Estimated by a model fitted to DFT

[surrogate HSE06] HfO2 (space group Pca21), nearest-neighbor W_{Hf}–Fe_{Hf} pair: E_bind (energy cost of separating the pair) for Fe_{Hf} (q = -2) + W_{Hf} (q = -4) -> (Fe_{Hf}-W_{Hf}) (q = -6) = -0.82 eV
[estimated HSE06] rutile GeO2, nearest-neighbor H_{i}–Ca_{Ge} pair: E_bind (energy cost of separating the pair) for EF at midgap = 1.35 eV
[ML-HSE06] ZnGaInO4 (space group P2/m), nearest-neighbor O_{In}–Lu_{Zn} pair, chemically ordered alloy: E_bind (energy cost of separating the pair) for neutral pair from neutral constituents = 1.68 eV
[estimated HSE06] wurtzite AlN (space group P63mc), nearest-neighbor Zr_{Al}–Te_{N} pair: E_bind (energy cost of separating the pair) for Te_{N} (q = +1) + Zr_{Al} (q = -1) -> (Te_{N}-Zr_{Al}) (q = 0) = 1.57 eV
[ML-HSE06] alpha-quartz SiO2 (space group P3221), nearest-neighbor Y_{Si}–N_{O} pair: E_bind (energy cost of separating the pair) for N_{O} (q = 0) + Y_{Si} (q = -1) -> (N_{O}-Y_{Si}) (q = -1) = 0.08 eV
[ML-predicted HSE06] 4H-SiC (space group P63mc), Al on Si's site next to I on C's site: E_bind (energy cost of separating the pair) for Al_{Si} (q = -1) + I_{C} (q = 0) -> (Al_{Si}-I_{C}) (q = -1) = 0.75 eV
[surrogate HSE06] cubic CaF2, nearest-neighbor V_{F}–Ti_{Ca} pair: E_bind (energy cost of separating the pair) for Ti_{Ca} (q = +1) + V_{F} (q = +1) -> (Ti_{Ca}-V_{F}) (q = +2) = -0.2 eV
[ML-predicted HSE06] ZnTe (space group F-43m), Ge on Zn's site next to interstitial H: E_bind (energy cost of separating the pair) for Ge_{Zn} (q = +2) + H_{i} (q = +1) -> (Ge_{Zn}-H_{i}) (q = +3) = -0.63 eV
[ML-estimated HSE06] alpha-Al2O3 (space group R-3c), Mn on Al's site next to Mn on Al's site: E_bind (energy cost of separating the pair) for Mn_{Al} (q = +1) + Mn_{Al} (q = +1) -> (Mn_{Al}-Mn_{Al}) (q = +2) = -0.07 eV
[ML-predicted HSE06] monoclinic ZrO2 (space group P21/c), nearest-neighbor Cu_{i}–C_{i} pair: E_bind (energy cost of separating the pair) for C_{i} (q = 0) + Cu_{i} (q = +1) -> (C_{i}-Cu_{i}) (q = +1) = 0.75 eV
[estimated HSE06] bixbyite In2O3 (space group Ia-3), nearest-neighbor Ge_{In}–Cd_{In} pair: E_bind (energy cost of separating the pair) for Cd_{In} (q = 0) + Ge_{In} (q = +1) -> (Cd_{In}-Ge_{In}) (q = +1) = 0.29 eV
[ML-estimated HSE06] HfSiO4 (space group I41/amd), interstitial H next to interstitial Ni: E_bind (energy cost of separating the pair) for H_{i} (q = +1) + Ni_{i} (q = +2) -> (H_{i}-Ni_{i}) (q = +3) = -0.68 eV
[ML-predicted HSE06] anatase TiO2 (space group I41/amd), Ge on Ti's site next to Sn on Ti's site: E_bind (energy cost of separating the pair) for Ge_{Ti} (q = 0) + Sn_{Ti} (q = 0) -> (Ge_{Ti}-Sn_{Ti}) (q = 0) = 0.02 eV
[estimated HSE06] zinc-blende InP (space group F-43m), Be on In's site next to C on P's site: E_bind (energy cost of separating the pair) for Be_{In} (q = -1) + C_{P} (q = -1) + h⁺ -> (Be_{In}-C_{P}) (q = -1) = -0.35 eV
[ML-HSE06] diamond cubic Si, nearest-neighbor O_{Si}–In_{Si} pair: E_bind (energy cost of separating the pair) for neutral pair from neutral constituents = 2.24 eV
[surrogate HSE06] β-Ga2O3 (space group C2/m), Ba on Ga's site next to Ti on Ga's site: E_bind (energy cost of separating the pair) for EF at midgap = 0.72 eV
[estimated HSE06] ordered Hf0.5Zr0.5O2 (space group Pc), nearest-neighbor Si_{Hf}–P_{Hf} pair, chemically ordered alloy: E_bind (energy cost of separating the pair) for P_{Hf} (q = -1) + Si_{Hf} (q = 0) -> (P_{Hf}-Si_{Hf}) (q = -1) = 0.83 eV
[estimated HSE06] cubic ZnS, nearest-neighbor V_{Zn}–P_{Zn} pair: E_bind (energy cost of separating the pair) for P_{Zn} (q = 0) + V_{Zn} (q = -2) -> (P_{Zn}-V_{Zn}) (q = -2) = 0.38 eV
[ML-HSE06] 2H-MoS2 (space group P63/mmc), nearest-neighbor Cl_{S}–Ca_{Mo} pair: E_bind (energy cost of separating the pair) for neutral pair from neutral constituents = 1.97 eV
[ML-estimated HSE06] cubic Sc2O3 (space group Ia-3), nearest-neighbor Lu_{Sc}–Ba_{Sc} pair: E_bind (energy cost of separating the pair) for Ba_{Sc} (q = +1) + Lu_{Sc} (q = 0) -> (Ba_{Sc}-Lu_{Sc}) (q = +1) = 0.07 eV
[ML-estimated HSE06] Si2N2O (space group Cmc21), nearest-neighbor P_{O}–Ni_{Si} pair: E_bind (energy cost of separating the pair) for Ni_{Si} (q = 0) + P_{O} (q = +1) -> (Ni_{Si}-P_{O}) (q = +1) = 3.55 eV
[ML-estimated HSE06] h-BN (space group P63/mmc), Ca on B's site next to interstitial C: E_bind (energy cost of separating the pair) for Ca_{B} (q = -1) + C_{i} (q = 0) -> (Ca_{B}-C_{i}) (q = -1) = 1.38 eV
[ML-predicted HSE06] tetragonal SnO, P on Sn's site next to Re on Sn's site: E_bind (energy cost of separating the pair) for neutral pair from neutral constituents = 0.9 eV
[surrogate HSE06] zincite (ZnO), nearest-neighbor Zn_{i}–I_{O} pair: E_bind (energy cost of separating the pair) for I_{O} (q = +1) + Zn_{i} (q = +2) + e⁻ -> (I_{O}-Zn_{i}) (q = +2) = -0.67 eV
[ML-predicted HSE06] wurtzite GaN (space group P63mc), Br on N's site next to Cl on N's site: E_bind (energy cost of separating the pair) for Br_{N} (q = +2) + Cl_{N} (q = +2) -> (Br_{N}-Cl_{N}) (q = +4) = -1.42 eV
[ML-HSE06] β-Si3N4 (space group P63/m), Fe on Si's site next to interstitial Na: E_bind (energy cost of separating the pair) for neutral pair from neutral constituents = 5.02 eV
[ML-predicted HSE06] CuAu-I ordered In0.5Ga0.5As (space group P-4m2), nearest-neighbor Sn_{In}–C_{Ga} pair, chemically ordered alloy: E_bind (energy cost of separating the pair) for neutral pair from neutral constituents = -0.25 eV
[estimated HSE06] C (space group Fd-3m), nearest-neighbor Cr_{i}–Nb_{C} pair: E_bind (energy cost of separating the pair) for Nb_{C} (q = 0) + Cr_{i} (q = +1) -> (Nb_{C}-Cr_{i}) (q = +1) = 2.44 eV
[ML-estimated HSE06] zincblende CdTe, nearest-neighbor Na_{i}–Ta_{Cd} pair: E_bind (energy cost of separating the pair) for Ta_{Cd} (q = +1) + Na_{i} (q = +1) -> (Ta_{Cd}-Na_{i}) (q = +2) = -0.26 eV
[ML-HSE06] zircon-type ZrSiO4, nearest-neighbor La_{Zr}–Fe_{Si} pair: E_bind (energy cost of separating the pair) for Fe_{Si} (q = 0) + La_{Zr} (q = -1) -> (Fe_{Si}-La_{Zr}) (q = -1) = 0.29 eV
[surrogate HSE06] zincblende GaAs, nearest-neighbor Be_{i}–S_{As} pair: E_bind (energy cost of separating the pair) for S_{As} (q = +1) + Be_{i} (q = 0) -> (S_{As}-Be_{i}) (q = +1) = 0.38 eV
[estimated HSE06] rutile SnO2 (space group P42/mnm), nearest-neighbor V_{Sn}–Si_{Sn} pair: E_bind (energy cost of separating the pair) for Si_{Sn} (q = +1) + V_{Sn} (q = 0) + h⁺ -> (Si_{Sn}-V_{Sn}) (q = +2) = 1.55 eV